# Predictions of a model fitted to DFT for possibly hypothetical materials

ML-r2SCAN run on HfTaN3 in Ibca, neutral N vacancy (VN), under nitrogen-rich conditions finished: defect formation enthalpy ΔH_f = 3.06 eV
ML-r2SCAN run on sillenite-type Bi12GeO20, neutral Bi vacancy (VBi), under bismuth-rich conditions finished: defect formation enthalpy ΔH_f = 5.54 eV
ML-r2SCAN run on RbLuF4 in Cmcm, neutral F vacancy (VF), under fluorine-rich conditions finished: defect formation enthalpy ΔH_f = 6.66 eV
ML-r2SCAN run on K3Ga2AlSe6 in I-4, neutral Al vacancy (VAl), under aluminum-rich conditions finished: defect formation enthalpy ΔH_f = 4.62 eV
ML-r²SCAN+rVV10 run on ZrPo2 in P-3m1, neutral Po vacancy (VPo), under polonium-rich conditions finished: defect formation enthalpy ΔH_f = 2.57 eV
ML-r2SCAN run on NbTe2 in P6_3/mmc, neutral Nb vacancy (VNb), under niobium-rich conditions finished: defect formation enthalpy ΔH_f = 3.53 eV
ML-r2SCAN run on Pd3Ga in Pnma, neutral Ga vacancy (VGa), under gallium-rich conditions finished: defect formation enthalpy ΔH_f = 3.00 eV
ML-r2SCAN run on Y3RuAl3Ge2 in P-62m, neutral Al vacancy (VAl), under aluminum-rich conditions finished: defect formation enthalpy ΔH_f = 2.44 eV
ML-r2SCAN run on Ti2WN3 in Immm, neutral N vacancy (VN), under nitrogen-rich conditions finished: defect formation enthalpy ΔH_f = 1.14 eV
ML-r2SCAN run on Ba3Mg2Au3As in Amm2, neutral Au vacancy, Au-rich finished: defect formation enthalpy ΔH_f = 1.40 eV
ML-r2SCAN run on YPrMgSn in I4/m, neutral Mg vacancy (VMg), under magnesium-rich conditions finished: defect formation enthalpy ΔH_f = 0.93 eV
ML-r2SCAN run on Cu2In3 in P3m1, neutral Cu vacancy (VCu), under copper-rich conditions finished: defect formation enthalpy ΔH_f = 0.06 eV
ML-r2SCAN run on LuCoGe2 in Cmcm, neutral Ge vacancy (VGe), under germanium-rich conditions finished: defect formation enthalpy ΔH_f = 1.40 eV
ML-r2SCAN run on La5NiZn2 in Pbam, neutral La vacancy (VLa), under lanthanum-rich conditions finished: defect formation enthalpy ΔH_f = 1.50 eV
ML-r2SCAN run on C13H13N3O5 in P-1, neutral H vacancy (VH), under hydrogen-rich conditions finished: defect formation enthalpy ΔH_f = 1.87 eV
ML-r2SCAN run on LaNd3Ru4O12 in Pm, neutral O vacancy, O-rich finished: defect formation enthalpy ΔH_f = 4.21 eV